# Machine-learning estimates for possibly hypothetical materials

With ML-r2SCAN with hybrid band edges, we obtain for amorphous Hf1O1.22N0.52 on GaSb (remark: a learned potential made the glass; this method failed a lab check) a conduction-band offset ΔE_c (Hf1O1.22N0.52 relative to GaSb) of 1.70 eV.
Calculations on an amorphous Ta0.7Al0.3O2.2/SiGe stack with ML-r2SCAN with hybrid band edges (remark: a learned potential made the glass; this method failed a lab check) yield a conduction-band offset ΔE_c (Ta0.7Al0.3O2.2 relative to SiGe) of 1.19 eV.